Values estimated by a neural network for known or invented materials.

glassy Hf0.45Zr0.44Mg0.11O1.89 / ML-r2SCAN with HSE06's shift (remark: a learned potential made the glass; this method failed a lab check) / predicted Tauc gap: 5.26 eV